Rough figures, taken from calculations and perturbed at random.

For the Em (3D) of Ru migration by the interstitial mechanism in ZnTe (F-43m, zinc-blende, charge 0, unpaired electrons: 2) (remark: The search reached its limit of time before it had tried every likely hop, so a lower path is likelier than usual), approximate r2SCAN meta-GGA yields 0.8 eV.
Applied to O at an interstitial site neighboring a substitutional Ga impurity at the Si site in 4H-silicon carbide (P6₃mc, No. 186), approximate HSE06 hybrid DFT gives the metastable ε(2−/3−) − Ev as 1.84 eV.
Note on a BN(0001) [P6₃/mmc]/ScAuSn(110) [F-43m] junction: barrier height for electrons going from ScAuSn to BN with approximate r2SCAN+rVV10 with HSE06 band edges is about 2.10 eV.
In this work, the segregation energy at the most favourable site for Co-doped W at 900 K at the approximate r2SCAN meta-GGA level is about -1.78 eV.
For I4/mmm KAgO(110) on P-3m1 Ge2As2Te5(0001), approximate r2SCAN+rVV10 with HSE06 band edges gives the barrier height for electrons going from Ge₂As₂Te₅ to KAgO as 2.0 eV.
For sample 1 of silicon contacted by amorphous Ti₀.₃₃Si₀.₆₇ with the Si atom at site 4 of plane 2 (adjacent to 1 Ti and 4 Si) replaced by B, approximate r2SCAN (Ansatz, unrelaxed) gives the E_seg (bulk → site) as -0.47 eV.
The approximate r2SCAN+rVV10 with HSE06 band edges result for the barrier height for electrons going from SnS to GeH of GeH on SnS is about 0.32 eV.
With exchange and correlation described by approximate r2SCAN meta-GGA, the Em (3D) for interstitial B diffusion in bcc molybdenum is about 1.54 eV.
The approximate r2SCAN meta-GGA substitutional impurity energy on the silicon site in the sixth atomic plane of Si₀.₇₅Ge₀.₂₅, referenced to the principal interface site for substitutional Be on Ge or Si sites at the Si/Si₀.₇₅Ge₀.₂₅(001) heterointerface (areal density 1.66 × 10¹⁴ cm⁻²) (remark: the alloy is an ordered stand-in) is about -0.02 eV.
Approximate r2SCAN+rVV10 with HSE06 band edges | a vertical GaGeTe/phosphorene heterostructure of monolayers (remark: this method failed a lab check: barrier for holes) | barrier height for holes going from phosphorene to GaGeTe | -0.3 eV
Estimated barrier height for electrons going from BeTe to PbZrO₃ for a PbZrO₃(001) [Pbam]/BeTe(110) [F-43m] junction (approximate r2SCAN+rVV10 with HSE06 band edges): about -0.43 eV.
For the Ge/Si(110) heterostructure with an interfacial Ge or Si atom replaced by Mg (areal density 1.59 × 10¹⁴ cm⁻²), we find the approximate HSE06 hybrid DFT segregation energy relative to bulk silicon to be about -1.04 eV.
The entry for the interface of AlSb with InAs on GaSb(110) records the approximate HSE06 + SOC barrier height for electrons going from AlSb to InAs as about -1.3 eV.
Note that the approximate HSE06 + SOC barrier height for electrons going from In₀.₄₃₇₅Al₀.₃₇₅Ga₀.₁₈₇₅Sb to In₀.₈₇₅Ga₀.₁₂₅Sb for In0.4375Al0.375Ga0.1875Sb/In0.875Ga0.125Sb on InSb(001) (remark: a layer has next to no gap) is about -0.44 eV.
Within approximate HSE06 hybrid DFT, the band offset shift (In₀.₅Al₀.₅As − InP) for B replacing Al or In at the interface of In₀.₅Al₀.₅As grown on InP(001) (areal density 1.43 × 10¹⁴ cm⁻²) comes to about 0.01 eV.
With approximate r2SCAN meta-GGA, the ε(+/0) − Ev for Cl on S's site in 2H-MoS2 (P63/mmc) is 1.22 eV.
If you need the complex binding energy (> 0 is attractive) for (N_O-V_Al)′ from N_O× + V_Al′ for an Al vacancy neighboring a substitutional N impurity at the O site in α-aluminium oxide (R-3c, No. 167) (remark: N_O–v_Al can rearrange into a lower defect; v_Al can rearrange into a lower defect), approximate PBE0 gives about 2.27 eV.
